# A fitted model's guesses for possibly hypothetical materials (not calculations)

Formula, Space group, Case, Theory, Remark, Result
"InP/GaAs₀.₈₁₂₅Sb₀.₁₈₇₅ heterojunction, pseudomorphic on GaAs(001)", -, -, ML-HSE06 + spin-orbit coupling, this method failed a lab check, hole barrier from the first layer into the second -0.58 eV
In2Sb2PdRh3, I-42m, (100) surface, ML-r²SCAN, -, work function 4.53 eV
Lu5 N6 Y1, C2/m, "neutral point defect V_Lu, Lu-rich", ML-r²SCAN, -, formation energy 8.90 eV
"In₀.₁₈₇₅Al₀.₁₂₅Ga₀.₆₈₇₅Sb/AlSb heterojunction, pseudomorphic on GaAs(001)", -, -, ML-HSE06 + spin-orbit coupling, this method failed a lab check, electron barrier from the first layer into the second -0.12 eV
Ag5 Ca1 In7, Imm2, (010) slab, ML-r²SCAN, -, adsorption energy of NH3 by r2SCAN -0.89 eV
Fe1 Mg4 Mn2 Ni1 O8, I4/mmm, at 300 K, ML-r²SCAN+U, -, isotopically pure lattice thermal conductivity 16.3 W/(m K)
ZnO, I4/mcm, "(103) surface, from the bulk band edges", ML-r²SCAN, -, ionization energy 5.78 eV
AlAg3, I4/mmm, (213) surface, ML-r²SCAN, -, work function 4.39 eV